## 54.9SnO2-14.3Ga2O3-21.7ZnO-9.1SiO2 glass (mol%)
ML-r2SCAN+rVV10 results
remark: a learned potential made the glass
E_form: -1.88 eV atom⁻¹

## 65HfO2-20SiO2-15ZrO2 glass (mol%)
ML-r2SCAN+rVV10 results
remark: a learned potential made the glass
E_form: -3.56 eV atom⁻¹

## 54.2HfO2-20.5Al2O3-25.3SrO glass (mol%)
ML-r2SCAN+rVV10 results
remark: a learned potential made the glass
E_form: -3.51 eV atom⁻¹

## glassy Ni91La9 (ρ = 3.218 g/cm³)
ML-r2SCAN+rVV10 results
remark: a learned potential made the glass
E_form: 0.26 eV atom⁻¹

## amorphous Hf57H20C19N4 at 1.908 g/cm³
ML-r2SCAN+rVV10 results
remark: a learned potential made the glass
E_form: -0.58 eV atom⁻¹

## As43Ge11Se46 glass
ML-r2SCAN+rVV10 results
remark: a learned potential made the glass
E_form: -0.04 eV atom⁻¹

## 64.1MgO-25.4CaO-10.5P2O5 glass (mol%)
ML-r2SCAN+rVV10 results
remark: a learned potential made the glass
E_form: -2.99 eV atom⁻¹

## Sb50As7Te43 glass
ML-r2SCAN+rVV10 results
remark: a learned potential made the glass
E_form: 0.05 eV atom⁻¹